A fitted model's guesses for possibly hypothetical materials (not calculations).

amorphous Te49Si11S40 / ML-r2SCAN+D3 (remark: a learned potential made the glass) / estimated band gap (tail states excluded) 1.26 eV
Ga–Ge–Si–Te glass (25 at.% Ga, 18 at.% Ge, 8 at.% Si and 49 at.% Te) / ML-r2SCAN+D3 (remark: a learned potential made the glass) / estimated band gap (tail states excluded) 1.26 eV
Ge–Si–Se glass (17 at.% Ge, 15 at.% Si and 68 at.% Se) / ML-HSE06 (remark: a learned potential made the glass) / estimated band gap (tail states excluded) 2.48 eV
amorphous As60La40 oxide / ML-HSE06 (remark: a learned potential made the glass) / estimated bandgap energy with band tails included 4.90 eV